# Approximate values from a learned model for known or invented materials (not first-principles results)

[ML-DFT (r2SCAN)] Al12Sn4OsRh intermetallic (C222): real part of the dielectric function at 633 nm = 7.7
[ML-DFT (r2SCAN)] Pt2Zn2Al intermetallic (P6/mmm): real part of the dielectric function at 633 nm = -6.6
[ML-DFT (r2SCAN)] Dy2Co3Ga9 (Cmcm): real part of the dielectric function at 633 nm = 13.2
[ML-DFT (r2SCAN)] Yb3WB7 (ytterbium tungsten boride) (Cmcm): real part of the dielectric function at 633 nm = 4.0
[ML-DFT (r2SCAN)] Tb9Ho3Ga9Cu8Ge27 (P1): real part of the dielectric function at 633 nm = 1.6
[ML-DFT (r2SCAN)] Sr2Mg15Ru2 intermetallic (P-1): real part of the dielectric function at 633 nm = -12.4
[ML-DFT (r2SCAN)] SrCuGa2Al intermetallic (I-4m2): real part of the dielectric function at 633 nm = 4.9
[ML-DFT (r2SCAN)] Ta5VC4 (tantalum vanadium carbide) (C2/m): real part of the dielectric function at 633 nm = 3.7
[ML-DFT (r2SCAN)] Ca2AgAu4Pd3 intermetallic (P-4m2): real part of the dielectric function at 633 nm = -5.5
[ML-r2SCAN+rVV10] CaYAuSe3 (calcium yttrium gold selenide) (P21/m): real part of the dielectric function at 633 nm = 10.2
[ML-DFT (r2SCAN)] Ba2Sr6Zr3Ti6Ag4 (C2/m): real part of the dielectric function at 633 nm = -4.4
[ML-DFT (r2SCAN)] AuPd4Zn3 intermetallic (I4/mmm): real part of the dielectric function at 633 nm = -7.1
[ML-DFT (r2SCAN)] Hf4AsN2 (Cmcm): real part of the dielectric function at 633 nm = -1.8
[ML-DFT (r2SCAN)] Mn2Zn12Ni15Mo intermetallic (P4/mmm): real part of the dielectric function at 633 nm = -6.5
[ML-DFT (r2SCAN)] V3Cr intermetallic (Fm-3m): real part of the dielectric function at 633 nm = 5.5
[ML-DFT (r2SCAN)] LaBa (Pm-3m): real part of the dielectric function at 633 nm = -7.9
[ML-DFT (r2SCAN)] Mn3Al intermetallic (Pm-3m): real part of the dielectric function at 633 nm = -1.2
[ML-DFT (r2SCAN)] ScNb6Sn5 (R-3m): real part of the dielectric function at 633 nm = 3.1
[ML-DFT (r2SCAN)] Sc3HfCu2 (P4mm): real part of the dielectric function at 633 nm = -3.2
[ML-DFT (r2SCAN)] ZrHf2CdN (P4/mmm): real part of the dielectric function at 633 nm = 10.0
[ML-DFT (r2SCAN)] Sn2Zn6Ga (P-3m1): real part of the dielectric function at 633 nm = -29.1
[ML-DFT (r2SCAN)] Sc3Ni8Se (P4/m): real part of the dielectric function at 633 nm = -5.0
[ML-DFT (r2SCAN)] V2CuNi4Pd9Au3 (P1): real part of the dielectric function at 633 nm = -14.9
[ML-DFT (r2SCAN)] Co4Pt3Si (cobalt platinum silicide) (I4/mmm): real part of the dielectric function at 633 nm = -7.3
[ML-DFT (r2SCAN)] UAg4Au4 (I4/m): real part of the dielectric function at 633 nm = -10.4
[ML-DFT (r2SCAN)] Zr4WRh3 intermetallic (P4/mmm): real part of the dielectric function at 633 nm = -3.6
[ML-DFT (r2SCAN)] Pd3RuTe2 (palladium ruthenium telluride) (Immm): real part of the dielectric function at 633 nm = -4.3
[ML-DFT (r2SCAN)] YNi4Zn (P2/m): real part of the dielectric function at 633 nm = -9.0
[ML-DFT (r2SCAN)] SrAu5Zn7 intermetallic (Fdd2): real part of the dielectric function at 633 nm = -18.7
[ML-DFT (r2SCAN)] Cu4Mo2PbAuC4 (F-43m): real part of the dielectric function at 633 nm = 3.9
[ML-DFT (r2SCAN)] AgIr3Ge2 (silver iridium germanide) (Imma): real part of the dielectric function at 633 nm = 1.1
[ML-DFT (r2SCAN)] V3Ni (P4/mmm): real part of the dielectric function at 633 nm = -6.2